Neural-network predictions for possibly hypothetical materials (not calculations)

ML-r2SCAN+rVV10 predicts that K3SbSe3S (#161) has an elastic constant (C11) of 33 GPa. ML-r2SCAN+rVV10 predicts that KNaHgSn (P21/m) has an interband ε2 (0.75 eV) of 8. ML-r2SCAN with HSE06 band edges gives a Cl-on-O substitution in CaMgP2O7 (#2) (in the growth that favours it most) (remark: further charges may be stable) a formation energy with Fermi level at valence band top (charge +1) of -1.7 eV. ML-r2SCAN gives GeS2 (#140) a widest phonon gap of 56 cm-1. ML-r2SCAN predicts that Na14Ba2O9 (#147) has a hole density of states mass of 20 m_e. ML-r2SCAN gives Mn2Pd5Li (#55) a states at the Fermi level of 0.37 per eV per atom. ML-r2SCAN+U gives ZnNiP2O7 (#14) a distance to the next valence band of its spin of 0.00 eV. ML-r2SCAN predicts that SrSbMnO6 (#149) has a spin polarisation of current of 100 %. ML-r2SCAN gives ZrZn4Ni (#216) an interband ε2 (1.5 eV) of 36. ML-r2SCAN predicts that SbCr5Se8 (F-43m) has a rms Fermi velocity of 2.1 ×10⁵ m/s. ML-r2SCAN predicts that Cs2YF5 (#62) (at 300 K) has a lattice thermal conductivity (c) of 0.7 W/(m K). ML-r2SCAN+rVV10 predicts that the rhombohedral KLaO2(10-14)/cubic AlAs(100) interface has an interface dipole of -3.3 eV.